Machine-learning estimates, not calculations

estimated r2SCAN+rVV10 predicts that I4/m Hf5Te4(100) on P42/mnm RuO2(110) has an ideal work of separation (W_sep) of 2.7 J/m^2. estimated r2SCAN+rVV10 gives TiW(110) [bcc (110)]/OsAs₂(101) (remark: this method failed a lab check: work of separation) an ideal work of separation (W_sep) of 4.1 J/m^2. estimated r2SCAN+rVV10 predicts that WC(101̄0)/Ni₃S₂(011̄2) has an ideal work of separation (W_sep) of 3.6 J/m^2. estimated r2SCAN+rVV10 gives SrPd₅(112̄1)/LuRh₂(111) an ideal work of separation (W_sep) of 3.6 J/m^2. estimated r2SCAN+rVV10 gives Pnma TiB(101) on P63/mmc Ti2AlC(0001) an ideal work of separation (W_sep) of 4.4 J/m^2. estimated r2SCAN+rVV10 gives hexagonal Si₃N₄(0001)/MgCl₂(0001) an ideal work of separation (W_sep) of 0.3 J/m^2. estimated r2SCAN+rVV10 predicts that Ta(100)/TmTl(110) has an ideal work of separation (W_sep) of 2.8 J/m^2. estimated r2SCAN+rVV10 predicts that Rh(110)/BiGaO₃(001) (remark: this method failed a lab check: work of separation) has an ideal work of separation (W_sep) of 1.3 J/m^2. estimated r2SCAN+rVV10 predicts that PdCoO₂(011̄2)/Mo(110) has an ideal work of separation (W_sep) of 3.8 J/m^2. estimated r2SCAN+rVV10 gives P6/mmm ScB2(11-20) on Pm-3m PdCu3(110) an ideal work of separation (W_sep) of 3.9 J/m^2. estimated r2SCAN+rVV10 predicts that V(110)/NbB(111) (remark: this method has passed no lab check, and failed one on pairs that react) has a separation work of 5.3 J/m^2. estimated r2SCAN+rVV10 gives Bi(0001)/HfSi(111) (remark: this method has passed no lab check, and failed one on pairs that react) a separation work of 0.9 J/m^2. estimated r2SCAN+rVV10 gives P6/mmm ThNi2(0001) on Pnma Pt2Ge3(001) an ideal work of separation (W_sep) of 3.4 J/m^2. estimated r2SCAN+rVV10 gives Ti₃Al(0001)/LuPO₄(110) (remark: this method failed a lab check: work of separation) an ideal work of separation (W_sep) of 1.8 J/m^2. estimated r2SCAN+rVV10 predicts that Pm-3m HfRu(111) on Fm-3m Cu(100) has an ideal work of separation (W_sep) of 3.6 J/m^2. estimated r2SCAN+rVV10 gives I4/mmm Gd2BiO2(101) on P-6m2 NbN(10-10) an ideal work of separation (W_sep) of 1.4 J/m^2. estimated r2SCAN+rVV10 gives IrO₂(110)/Ir(110) an ideal work of separation (W_sep) of 2.8 J/m^2. estimated r2SCAN+rVV10 gives Al(100)/InTe(100) an ideal work of separation (W_sep) of 0.8 J/m^2. estimated r2SCAN+rVV10 gives Zn(0001)/TaSi₂(112̄1) (remark: this method has passed no lab check, and failed one on pairs that react) a separation work of 2.2 J/m^2. estimated r2SCAN+rVV10 gives Ba₂BiSbO₆(112̄0)/PbS(110) an ideal work of separation (W_sep) of 0.6 J/m^2. estimated r2SCAN+rVV10 gives PdSe₂(001)/rhombohedral BaTiO₃(112̄0) an ideal work of separation (W_sep) of 0.4 J/m^2. estimated r2SCAN+rVV10 predicts that I41/amd Zr9S2(001) on Cmcm TiSi2(010) has an ideal work of separation (W_sep) of 4.1 J/m^2. estimated r2SCAN+rVV10 gives LaYO₃(100)/LaInO₃(100) an ideal work of separation (W_sep) of 2.7 J/m^2. estimated r2SCAN+rVV10 gives Y₂C(101̄4)/Cs₂S₃(110) (remark: this method failed a lab check: work of separation) an ideal work of separation (W_sep) of 1.5 J/m^2.